Rough figures, taken from calculations and perturbed at random

| Compound | Symmetry | Case | Theory | Remark | Result |
|---|---|---|---|---|---|
| bulk 2H-WSe2 | - | nearest-neighbor pair of oxygen in place of one selenium atom and nitrogen at a selenium site | approximate HSE06 | N_Se–O_Se(+1) has its parts in two layers; at or just beyond a band edge in HSE06 | E(+1/0) − E_VBM 0.11 eV |
| hexagonal GaN | - | Zn at a Ga site | approximate HSE06 | - | thermodynamic charge transition level (0/-1) from the valence band 0.37 eV |
| corundum (Al2O3) | - | Ge substituting for Al in the first coordination shell of substitutional Ti on the Al site | approximate HSE06 | some electrons of Ge_Al–Ti_Al(-3) may be the host's own | thermodynamic charge transition level (-3/-4) from the valence band 7.74 eV |
| fluorite CaF2 | - | O_F-H_i complex | approximate HSE06 | - | +2/+1 thermodynamic level (from VBM) 1.7 eV |
| monoclinic HfO2 | P21/c | first-neighbour pair formed by C on the O sublattice and C substituting for O | approximate HSE06 | C_O–C_O(+6) may not be converged; C_O–C_O(+4) has rearranged away from the named sites; a level of C_O–C_O may be missing | transition level above valence band (+6/+4) 1.74 eV |
| wurtzite AlN | - | first-neighbour pair formed by a single Ca atom replacing Al and the N monovacancy | approximate HSE06 | - | ε(+1/0) referenced to the valence band edge 2.23 eV |
| cubic Y2O3 | Ia-3 | Hf_Y-V_O pair | approximate HSE06 | - | location of ε(+2/+1) above the valence band edge 3.82 eV |
| 4H-SiC | - | vanadium-on-silicon substitution | approximate HSE | - | (+/0) charge transition level above the VBM 1.1 eV |
| zinc-blende InP | - | V_P defect and a vacant In site side by side | approximate HSE06 | - | 0/-2 level relative to the VBM 0.49 eV |
| rutile SnO2 | - | Ga_Sn-Ga_Sn complex | approximate HSE06 | - | transition level above valence band (-1/-2) 1.92 eV |
| diamond cubic Si | - | Te on Si's site next to interstitial O | approximate HSE06 | - | energy of the +2/+1 transition above the valence band top 1.12 eV |